{"compound": "Ga2O3Si", "space_group": "P-31m", "system": "300 K", "method": "ML-r2SCAN", "percent of lattice heat conduction due to interband phonon tunneling": 6}
{"compound": "AuInS2", "space_group": "R-3m", "system": "at 300 K", "method": "ML-r2SCAN", "percent of lattice heat conduction due to interband phonon tunneling": 1}
{"compound": "F17GaGe2V3", "space_group": "P21/c", "system": "300 K", "method": "ML-r²SCAN+U", "percent of lattice heat conduction due to interband phonon tunneling": 21}
{"compound": "BaCe2MgS5", "space_group": "I4/mcm", "system": "300 K", "method": "ML-r2SCAN", "percent of lattice heat conduction due to interband phonon tunneling": 19}